| Crystal | Method | Remark | Electron barrier [eV] |
|---|---|---|---|
| Be(0001)/CaZrO$_3$(001) Schottky contact, coincidence cell 2 | ML-r2SCAN+rVV10 with HSE06 band edges | this method failed a lab check | 1.15 |
| Pnma Pt3Ge2(100) on I4/mmm Bi2O2Se(103) | ML-r2SCAN+rVV10 with HSE06 band edges | this method failed a lab check | -0.27 |